Learned estimates of DFT results for materials that may not exist (not calculations).

ML-HSE06 with spin-orbit coupling predicts that Cd2AsI in I-42d, no. 122 has a predicted band gap E_g of 1.3 eV.
ML-HSE06 predicts that niobium pentoxide in I4/m, no. 87 has a predicted band gap E_g of 3.9 eV.
ML-HSE06 gives C13F10ClNO in P-1, no. 2 a predicted band gap E_g of 3.2 eV.
ML-DD-RSH-CAM with spin-orbit coupling predicts that HfAlIn3TeO11 in R3m has a predicted band gap E_g of 4.8 eV.
ML-HSE06 gives Gd2CaSe4 in P2/m, no. 10 a predicted band gap E_g of 2.0 eV.
ML-HSE06 predicts that CsMgYSe2S in P21/m has a predicted band gap E_g of 3.3 eV.
ML-HSE06 predicts that Mn4O7 in P-1, no. 2 has a predicted band gap E_g of 1.6 eV.
ML-HSE06 predicts that PdIBr in P21/c has a predicted band gap E_g of 1.7 eV.